Estimated by a model fitted to DFT

crystal & space group & system & theory & result \\
\hline
alpha-Al$_{2}$O$_{3}$ & R$\bar{3}$c & zinc dopant on an aluminum site paired with the lithium interstitial & ML-HSE06 & binding energy E$_{b}$ (neutral defects, energy released on pairing) 7.76 eV \\
beta-Ga$_{2}$O$_{3}$ & C2/m & calcium dopant on a gallium site paired with a phosphorus dopant on an oxygen site & ML-HSE06 & binding energy E$_{b}$ (($\mathrm{Ca_{Ga}}$-$\mathrm{P_{O}}$)$^{2-}$ from $\mathrm{Ca_{Ga}}^{-}$ + $\mathrm{P_{O}}^{-}$, energy released on pairing) -0.87 eV \\
HfZrO$_{4}$ & Pc & rhenium dopant on a zirconium site paired with an yttrium dopant on a hafnium site, ordered alloy structure & ML-predicted HSE06 & binding energy E$_{b}$ (($\mathrm{Re_{Zr}}$-$\mathrm{Y_{Hf}}$)$^{4-}$ from $\mathrm{Re_{Zr}}^{3-}$ + $\mathrm{Y_{Hf}}^{-}$, energy released on pairing) -0.27 eV \\
baddeleyite-type HfO$_{2}$ & - & silver dopant on a hafnium site paired with the hydrogen interstitial & ML-HSE06 & binding energy E$_{b}$ (neutral defects, energy released on pairing) 5.42 eV \\
GaN & - & copper dopant on a gallium site paired with an iodine dopant on a nitrogen site & ML-estimated HSE06 & binding energy E$_{b}$ (($\mathrm{Cu_{Ga}}$-$\mathrm{I_{N}}$)$^{2+}$ from $\mathrm{Cu_{Ga}}^{0}$ + $\mathrm{I_{N}}^{2+}$, energy released on pairing) 1.27 eV \\
α-quartz SiO$_{2}$ & P3$_{2}$21 & carbon dopant on a silicon site paired with a phosphorus dopant on an oxygen site & ML-estimated HSE06 & binding energy E$_{b}$ (($\mathrm{C_{Si}}$-$\mathrm{P_{O}}$)$^{+}$ from $\mathrm{C_{Si}}^{0}$ + $\mathrm{P_{O}}^{+}$, energy released on pairing) 2.9 eV \\